Estimated by a model fitted to DFT

{"formula": "In2O3", "sg": "Ia-3", "case": "migration of interstitial tungsten, bixbyite, charge +3", "xc": "estimated HSE06", "kinetic barrier to long-range diffusion [eV]": 1.71}
{"formula": "ZrO2", "case": "Nb on interstitial sites in the +2 charge state, monoclinic", "xc": "ML-HSE06", "hopping barrier for long-range diffusion [eV]": 2.66}
{"formula": "2H-AlN", "case": "Cl at a N site next to substitutional Sn on the Al sublattice", "xc": "estimated HSE06", "binding energy (positive if they attract) (Fermi level at the conduction band's bottom) [eV]": 1.47}
{"formula": "zircon, ZrSiO4", "case": "Ta replacing a Zr atom beside substitutional Sn on the Si sublattice", "xc": "estimated HSE06", "binding energy (positive if they attract) (Sn_Si(0) + Ta_Zr(0) → Sn_Si–Ta_Zr(0)) [eV]": 0.25}
{"formula": "zinc-blende ZnSe", "case": "nearest-neighbor pair of interstitial iron and carbon in place of one zinc atom", "xc": "ML-estimated HSE06", "reaction energy gain for C_Zn(+2) + Fe_i(0) → C_Zn–Fe_i(+2) [eV]": 0.82}
{"formula": "wurtzite GaN", "case": "Re at a site normally held by Ga directly beside the Mg_Ga substitutional defect", "xc": "ML-HSE06", "remark": "shallow levels aren't counted", "CBM-referenced depth of ε(+2/+1) [eV]": 2.1}
{"formula": "diamond-cubic Ge", "sg": "Fd-3m", "case": "extra, interstitial Cl atom beside a F_Ge substitution", "xc": "ML-estimated HSE06", "binding energy (positive if they attract) (F_Ge(-1) + Cl_i(0) → F_Ge–Cl_i(-1)) [eV]": 2.23}
{"formula": "Y2O3", "sg": "Ia-3", "case": "Sr migration by the interstitial mechanism, bixbyite, charge +2", "xc": "ML-r2SCAN", "rate-limiting migration barrier [eV]": 1.87}
{"formula": "β-Ga2O3", "case": "Se_O-O_i pair", "xc": "surrogate HSE06", "binding energy (positive if they attract) (Se_O(+2) + O_i(0) → Se_O–O_i(+2)) [eV]": 1.45}
{"formula": "diamond cubic Si", "case": "P atom occupying a Si site paired with an extra, interstitial C atom", "xc": "ML-HSE06", "binding energy at E_F = the conduction band's bottom [eV]": 1.11}
{"formula": "Si2N2O", "sg": "Cmc21", "case": "single Cl atom replacing N next to the C_i defect", "xc": "estimated HSE06", "binding energy of the pair in charge state +2 [eV]": 0.52}
{"formula": "GeO2", "sg": "P3121", "case": "diffusing Sb interstitials in charge state +1, α-quartz", "xc": "ML-estimated r2SCAN", "hopping barrier for long-range diffusion [eV]": 0.85}
{"formula": "cubic InP", "sg": "F-43m", "case": "Sn-on-In substitution immediately neighbouring one Na atom in an interstitial position", "xc": "surrogate HSE06", "binding energy (positive if they attract) (Fermi level at mid-gap) [eV]": -0.34}
{"formula": "BN", "sg": "F-43m", "case": "Si_B substitutional defect and interstitial N side by side", "xc": "ML-predicted HSE06", "remark": "shallow levels aren't counted", "energy of the 0/-2 transition above the valence band top [eV]": 5.44}
{"formula": "beta-Si3N4", "sg": "P63/m", "case": "As on Si's site next to a vacancy of N", "xc": "ML-estimated HSE06", "pair binding energy for a Fermi level at the valence band's top [eV]": -0.52}
{"formula": "ferroelectric orthorhombic HfO2", "case": "Si_Hf-W_Hf complex", "xc": "ML-HSE06", "remark": "shallow levels aren't counted", "-4/-5 ionization level above the VBM [eV]": 5.44}